Estimates for ideal, clean interfaces

When the hexagonal holmium (10-10)/face-centered cubic thorium (111) interface is calculated with estimated r²SCAN+rVV10, the work of separation W_sep is 2.3 J m-2. We ran estimated r²SCAN+rVV10 on the orthorhombic nickel germanide (001)/α-Co2Si (001) interface and found that its work of separation W_sep is 3.5 J m-2. We ran estimated r²SCAN+rVV10 on the tetragonal lanthanum copper oxysulfide (001)/cubic ruthenium disulfide (100) interface and found that its work of separation W_sep is 1.3 J m-2. We ran estimated r²SCAN+rVV10 on Bi(0001) on ThO2(110) (fluorite structure) (remark: this method failed a lab check: a work of adhesion's change between two substrates) and found that its work of separation W_sep is 0.5 J m-2. When the cubic zinc diselenide (100)/cubic gallium antimonide (110) interface is calculated with estimated r²SCAN+rVV10, the work of separation W_sep is 0.5 J m-2. When Fm-3m NdTe(100) on P42/mnm MgSb2O6(100) is calculated with estimated r²SCAN+rVV10 (remark: this method failed a lab check: work of separation), the work of separation W_sep is 2.5 J m-2. When I4/mmm TiH2(112) on I41/amd Mg2NF(001) is calculated with estimated r²SCAN+rVV10 (remark: this method failed a lab check: work of separation), the work of separation W_sep is 1.8 J m-2. When the cubic Laves phase PrMg2 (111)/orthorhombic barium carbonate (100) interface is calculated with estimated r²SCAN+rVV10 (remark: this method failed a lab check: work of separation), the work of separation W_sep is 0.8 J m-2. When the γ-Ni (111)/cubic nickel monoaluminide (111) interface is calculated with estimated r²SCAN+rVV10, the work of separation W_sep is 4 J m-2. When the rhombohedral gallium oxide (01-12)/orthorhombic distrontium germanide (001) interface is calculated with estimated r²SCAN+rVV10, the work of separation W_sep is 1.5 J m-2. When Im-3m Ta(110) on F-43m TiPtGe(110) is calculated with estimated r²SCAN+rVV10 (remark: this method failed a lab check: work of separation), the work of separation W_sep is 4.2 J m-2. We ran estimated r²SCAN+rVV10 on the bct indium (110)/hexagonal cadmium selenide (11-20) interface (remark: this method failed a lab check: work of separation) and found that its work of separation W_sep is 0.5 J m-2. When palladium (111) on a hafnium disilicide (111) substrate is calculated with estimated r²SCAN+rVV10 (remark: this method has passed no lab check, and failed one on pairs that react), the work of separation W_sep is 4.3 J m-2. When the tetragonal HgCdTe2 (001) [zincblende (100)]/hexagonal lanthanum bromide (11-20) interface is calculated with estimated r²SCAN+rVV10, the work of separation W_sep is 0.2 J m-2. We ran estimated r²SCAN+rVV10 on the cubic strontium fluoride (111)/cubic cesium hexachloroplumbate(IV) (111) interface and found that its work of separation W_sep is 0.3 J m-2. We ran estimated r²SCAN+rVV10 on the cubic niobium-tin (111)/rhombohedral GST124 (0001) interface (remark: this method failed a lab check: work of separation) and found that its work of separation W_sep is 2.4 J m-2.